(110)-oriented zinc-blende aluminum nitride surface by an ML model of the study of adsorption in HSE06 (starting from r2SCAN's structures) → adsorption energy of S by HSE06 -0.25 eV
Sr₃Nb/a-Al₂O₃ gate stack, with 2 O/nm² at the interface by ML-DFT-r2SCAN (remark: a learned potential made the glass) → unrelaxed work of separation 2.67 J/m²
Y2Pt2Al3 [C2/m] by ML-DFT-r2SCAN → energy of formation -1.09 eV per atom
Y3ScRh6 [P-62m], (10-10) surface by ML-DFT-r2SCAN → work function 3.33 eV
K₆Ir₂O₉ [Cmcm] by ML-DFT-HSE06 → predicted band gap 1.78 eV
Mg2GaSbO6 [Fm-3m], (331) surface, from the bulk band edges by ML-DFT-HSE06 → ionization potential 8.21 eV
TmMnO2(O2) [Cm], (11-1) surface by ML-DFT-r2SCAN → surface energy 0.79 J/m²
Ca₂Ti₆O₁₃ [C2/m], neutral vacant O site (Va_{O}), oxygen-rich environment by ML-DFT-r2SCAN → defect formation energy 5.84 eV
CdSbO₂Cl [P2₁/m] by ML-DFT-HSE06 → predicted band gap 3.44 eV
PdPt₄In₆ [P6̄m2] by ML-DFT-r2SCAN → energy of formation -0.57 eV per atom
CaAs2O6 [P21/c], (011) surface by ML-DFT-r2SCAN → surface energy 0.75 J/m²
amorphous Co52P23Ni25 by ML-DFT-r2SCAN (remark: a learned potential made the glass) → density 8.02 g/cm³
(100)-oriented MgPt₅As surface [P4/mmm] by ML-DFT-r2SCAN → work function 4.92 eV
ordered Zn₀.₁Cd₀.₁Hg₀.₈Te [Pm] by ML-r2SCAN+rVV10 → shear modulus 13.5 GPa
non-crystalline Ta₂O₅–SiO₂–Sc₂O₃–TiO₂ (46.8 mol% Ta₂O₅, 30.2 mol% SiO₂, 11.9 mol% Sc₂O₃, 11.1 mol% TiO₂) by ML-DFT-r2SCAN (remark: a learned potential made the glass) → predicted gap with tail states 3.55 eV
CdAlAsSe [R3m], Cd-site Li (Li_{Cd}) by ML-DD-RSH-CAM (remark: further charges may be stable) → transition level above valence band (0/-1) 0.43 eV